# Values estimated by a neural network for known or invented materials (not calculations)

[ML-r2SCAN+rVV10] trigonal Mo2 Pd1 Se4 [P-3m1, No. 164]: ΔHf = -0.52 eV per atom